Surrogate-model predictions

surrogate r2SCAN+rVV10 run on P-6m2 WC(11-20) grown on Pm-3m LaSn3(111) finished: ideal work of separation = 2.8 J/m^2